Machine-learning estimates for known or invented materials.

| crystal | space group | functional | lowest plasmon [eV] |
|---|---|---|---|
| Ca2CuRh2In3 | Cm, no. 8 | ML-r²SCAN | 11.9 |
| Sc2TaNb2Mo10Ir12Pd9 | P-6m2 | ML-r²SCAN | 11.9 |
| CeCuZnAl2 | I-4m2 | ML-r²SCAN | 13.5 |
| Y5GaK6 | Immm, no. 71 | ML-r²SCAN | 7.7 |
| Zr3Ir2Sb3 | P4/m, no. 83 | ML-r²SCAN | 17.7 |
| Ni4PtZn5 | C2/m, no. 12 | ML-r²SCAN | 13.5 |
| Sc3IrGa2 | P4/mmm, no. 123 | ML-r²SCAN | 14.1 |
| BaLaRh4 | F-43m, no. 216 | ML-r²SCAN | 9.6 |
| Hf2Mo3Ga4 | P4/mmm, no. 123 | ML-r²SCAN | 18.5 |
| MnSrGe | P4/nmm, no. 129 | ML-r²SCAN | 12.7 |
| CaTaCo4 | F-43m, no. 216 | ML-r²SCAN | 13.4 |
| Y3Ag2Ge7 | Cmmm | ML-r²SCAN | 15.0 |